Estimated by a model fitted to DFT

[ML-predicted r²SCAN+rVV10] film of YSi2(10-10) (P6/mmm) on ZnSnF6(11-20) (R-3) (remark: this method failed a lab check: work of separation): work of separation = 0.75 J m⁻²
[ML-predicted r²SCAN+rVV10] film of NbO(100) (Pm-3m) on PdTe2(0001) (P-3m1): work of separation = 2.21 J m⁻²
[ML-predicted r²SCAN+rVV10] film of TaGe2(10-10) (P6_222) on YCu5(10-10) (P6/mmm): work of separation = 2.98 J m⁻²
[ML-predicted r²SCAN+rVV10] film of Hf5Ge3(10-10) (P6_3/mcm) on CdZnTe2(100) (P-4m2) [zincblende (110)] (remark: this method failed a lab check: work of separation): work of separation = 1.87 J m⁻²
[ML-predicted r²SCAN+rVV10] film of YH2(111) (Fm-3m) on GaN(0001)B (P6_3mc) (remark: this method failed a lab check: work of separation): work of separation = 2.33 J m⁻²
[ML-predicted r²SCAN+rVV10] film of Mo3B2(100) (P4/mbm) on CuGaO2(01-12) (R-3m) (remark: this method failed a lab check: work of separation): work of separation = 1.83 J m⁻²
[ML-predicted r²SCAN+rVV10] Rh(111) deposited on ZnTiO3(0001) (remark: this method failed a lab check: a work of adhesion's change between two substrates): work of separation = 1.39 J m⁻²
[ML-predicted r²SCAN+rVV10] Fm-3m Rb2O(110) on Pnma LaYO3(100): work of separation = 1.03 J m⁻²
[ML-predicted r²SCAN+rVV10] film of ScPd3(100) (Pm-3m) on Pt(110) (Fm-3m): work of separation = 4.51 J m⁻²
[ML-predicted r²SCAN+rVV10] P21/m HfSe3(10-1) on R3m Sb2TeSe2(0001): work of separation = 0.29 J m⁻²
[ML-predicted r²SCAN+rVV10] film of TmAu(100) (Pm-3m) on HfGe2(010) (Cmcm): work of separation = 3.11 J m⁻²
[ML-predicted r²SCAN+rVV10] film of LaMg2(111) (Fd-3m) on PtCoO2(01-12) (R-3m): work of separation = 3.24 J m⁻²